Machine-learning estimates for possibly hypothetical materials:

We ran ML-HSE06 on the (110) face of Sr2GeSe2Te2 (Ama2) (from the bulk band edges) and found that its ionization energy is 6.10 eV. When the (001) face of Ag2SnSiTe4 (Fmm2) (from the bulk band edges) is calculated with ML-r2SCAN+rVV10, the ionization energy is 4.71 eV. We ran ML-HSE06 on the (110) surface of KHoMo2O8 (C2/c) (from the bulk band edges) (remark: 4f levels left out) and found that its ionization energy is 8.14 eV. When the (100) face of orthorhombic holmium aluminate (from the bulk band edges) is calculated with ML-HSE06 (remark: 4f levels left out), the ionization energy is 7.88 eV. We ran ML-HSE06 on the (100) face of Rb2NaTlO3 (P2_1/c) (from the bulk band edges) and found that its ionization energy is 4.09 eV. We ran ML-r²SCAN on the (01-18) face of Sb2TeS2 (R-3m) (from the bulk band edges) and found that its ionization energy is 5.10 eV. When the (101) face of SrCaV2O7 (Pnma) (from the bulk band edges) is calculated with ML-HSE06, the ionization energy is 8.35 eV. We ran ML-HSE06 on the (001) surface of SrUO4 (Pnma) (from the bulk band edges) and found that its ionization energy is 6.74 eV. When the (001) face of CsCaTiCl6 (C2) (from the bulk band edges) is calculated with ML-r2SCAN+U+rVV10, the ionization energy is 4.42 eV. We ran ML-HSE06 on the (102) surface of CsNa2MnO4 (I-42m) (from the bulk band edges) and found that its ionization energy is 4.95 eV. When the (31-1) face of C15H10O3 (Cc) (from the bulk band edges) is calculated with ML-HSE06, the ionization energy is 6.01 eV. When the (10-11) surface of CaTe (P63/mmc) (from the bulk band edges) is calculated with ML-HSE06, the ionization energy is 4.50 eV.